ML-r2SCAN meta-GGA gives the Rh impurity in Co at T = 650 K a segregation free energy at grain boundaries (ΔF_seg) of -0.23 eV.
ML-r2SCAN meta-GGA predicts that N in Cu at 850 K has a segregation free energy at grain boundaries (ΔF_seg) of -0.57 eV.
ML-r2SCAN meta-GGA predicts that Y in Ti at 600 K has a segregation free energy at grain boundaries (ΔF_seg) of -0.26 eV.
ML-r2SCAN meta-GGA predicts that the Ba impurity in Ag at T = 800 K has a segregation free energy at grain boundaries (ΔF_seg) of -1.30 eV.
ML-r2SCAN meta-GGA predicts that the Be impurity in Ta at T = 500 K has a segregation free energy at grain boundaries (ΔF_seg) of -1.78 eV.
ML-r2SCAN meta-GGA gives the Ca impurity in Ru at T = 500 K a segregation free energy at grain boundaries (ΔF_seg) of -1.18 eV.
ML-r2SCAN meta-GGA predicts that the K impurity in Ni at T = 400 K has a segregation free energy at grain boundaries (ΔF_seg) of -2.03 eV.
ML-r2SCAN meta-GGA predicts that the Au impurity in Cu at T = 800 K has a segregation free energy at grain boundaries (ΔF_seg) of -0.32 eV.
ML-r2SCAN meta-GGA predicts that Tl in Rh at 550 K has a segregation free energy at grain boundaries (ΔF_seg) of -0.82 eV.
ML-r2SCAN meta-GGA predicts that the C impurity in Ni at T = 850 K has a segregation free energy at grain boundaries (ΔF_seg) of -0.79 eV.
ML-r2SCAN meta-GGA predicts that the Cd impurity in Ta at T = 500 K has a segregation free energy at grain boundaries (ΔF_seg) of -0.43 eV.
ML-r2SCAN meta-GGA gives the Mo impurity in Rh at T = 600 K a segregation free energy at grain boundaries (ΔF_seg) of -0.16 eV.
ML-r2SCAN meta-GGA predicts that the K impurity in Co at T = 750 K has a segregation free energy at grain boundaries (ΔF_seg) of -1.86 eV.
ML-r2SCAN meta-GGA predicts that Tl in Mo at 800 K has a segregation free energy at grain boundaries (ΔF_seg) of -1.33 eV.
ML-r2SCAN meta-GGA gives the Sc impurity in Cu at T = 650 K a segregation free energy at grain boundaries (ΔF_seg) of -0.81 eV.
ML-r2SCAN meta-GGA predicts that Te in Cu at 500 K has a segregation free energy at grain boundaries (ΔF_seg) of -0.96 eV.